Approximate values from a learned model for materials that may not exist (not simulated directly)

ML-r2SCAN+rVV10 with HSE06 band edges run on SiO₂(001) (I4̄2d)/orthorhombic Ag₂GeS₃(110) heterointerface finished: valence offset (film less substrate) = -3.48 eV